* stack with a mixed oxide of protactinium (75%) and indium (25%) between amorphous SiO2 and amorphous HfO2: ML-r²SCAN (remark: a learned potential made the glass; this method failed a lab check; the HfO2 is largely crystalline) gate threshold voltage shift -0.175 V
* bilayer FeO(OH): ML-r2SCAN+rVV10 (remark: this method failed a lab check) W_sep 0.912 J/m^2
* Zr3ON2 in No. 164, (10-12) face: an ML model of the study of adsorption in HSE06 (starting from r2SCAN's structures) CO adsorption energy (HSE06) -1.37 eV
* Li3Ce2YSe6 in No. 1: ML-r²SCAN (remark: without LO-TO splitting) highest-frequency Γ mode without LO–TO splitting 289 cm^-1
* Cd2MgGe2Te3Se2 in No. 156: ML-r²SCAN shear elastic modulus 18.5 GPa
* Al4Lu6O15 in No. 146: ML-r2SCAN+rVV10 predicted energy band gap 4.46 eV
* Sr4Sc2Cu2Se3 in No. 62: ML-r²SCAN predicted energy band gap 0.00 eV
* amorphous Si12As15Se73: ML-r2SCAN+D3 (remark: a learned potential made the glass) formation energy -0.12 eV atom⁻¹
* PdGa5 on AlAs(001): ML-r2SCAN with HSE06 band edges (remark: this method failed a lab check) n-SBH 0.95 eV
* C9H7N5 in No. 2: ML-r²SCAN (remark: without LO-TO splitting) highest-frequency Γ mode without LO–TO splitting 3259 cm^-1
* Cd20Te16Se3S in No. 5: ML-r2SCAN+rVV10 shear elastic modulus 13.7 GPa
* Sc6In2N in P-3m1, (02-21) surface: ML-r²SCAN E_surf 1.36 J/m^2
* interface between crystalline RuTa and Al2O3: ML-r²SCAN (remark: a learned potential made the glass) work per unit area to separate the interface without relaxation 3.14 J/m^2
* melt-quenched amorphous Al–B–Ti–Si–O (16.4 at.% Al, 7.9 at.% B, 7.5 at.% Ti, 5.6 at.% Si and 62.6 at.% O): ML-r²SCAN (remark: a learned potential made the glass) static relative permittivity εr 8.2
* BaP8Pd3Rh8 in P4/mmm: ML-r²SCAN shear elastic modulus 57 GPa
* Ba2Sn6YbS9 in No. 162, neutral S-site vacancy (V_S), S-rich: ML-r2SCAN+rVV10 defect formation enthalpy ΔHf 2.68 eV
* MgCdSi4Ni2Se6S6 in C2/c: ML-HSE predicted energy band gap 2.42 eV
* LaMg3Fe5SiRu in No. 157: ML-r²SCAN compression modulus 86 GPa
* Fm-3m LiF(100) on I-42d CuGaSe2(101): ML-r2SCAN+rVV10 with HSE06 band edges valence band discontinuity ΔEv (positive if higher in LiF) -4.65 eV
* Mg15PdPt8O32 in P1: ML-r²SCAN predicted energy band gap 1.42 eV
* interface between crystalline Pt3SnN4 and HfO2, with 2 O/nm² at the interface: ML-r²SCAN (remark: a learned potential made the glass) work per unit area to separate the interface without relaxation 2.54 J/m^2
* junction between AlP and AlxGa1−xAs (x = 0.125) (substrate: GaAs(001)): ML-HSE06+SOC (remark: this method failed a lab check) valence band discontinuity ΔEv (positive if higher in AlP) -0.86 eV
* Er5Ga3 in No. 193: ML-r²SCAN shear elastic modulus 34.3 GPa
* amorphous As26Ga4Te70: ML-r2SCAN+rVV10 (remark: a learned potential made the glass) mass density ρm 5.47 g/cc
* cubic GaSb(100) covered by cubic Pb(100), coincidence cell 2: ML-r2SCAN+rVV10 with HSE06 band edges (remark: this method failed a lab check) n-SBH 0.63 eV
* VBO4 in P21, O migration by the vacancy mechanism, charge: -2, path: the easiest: ML-HSE06 on a learned potential's paths migration barrier 0.89 eV
* cubic OsSi(100) on tetragonal ZrO2(001): ML-r2SCAN+rVV10 with HSE06 band edges valence band discontinuity ΔEv (positive if higher in OsSi) 4.16 eV
* junction between ZnxCd1−xSe (x = 0.5625) and Cd0.5625Mg0.4375S0.9375Te0.0625 (substrate: InP(001)): ML-HSE06+SOC (remark: this method failed a lab check) conduction band discontinuity ΔEc (positive if higher in Cd0.5625Mg0.4375S0.9375Te0.0625) 0.23 eV
* melt-quenched amorphous Si–Al–Mg–O (20 at.% Si, 11.5 at.% Al, 5.6 at.% Mg and 62.9 at.% O): ML-r²SCAN (remark: a learned potential made the glass) predicted bandgap energy with band tails included 4.46 eV
* Pb2FeVO6 in No. 107: ML-r2SCAN+U enthalpy of formation -1.85 eV atom⁻¹
* amorphous SiO2/HfO2 with an oxide layer of 75% Zr and 25% Th: ML-r²SCAN (remark: a learned potential made the glass; this method failed a lab check; the HfO2 is largely crystalline) gate threshold voltage shift -0.177 V
* Na8MgGa6TiS16 in R-3m: ML-HSE predicted energy band gap 1.70 eV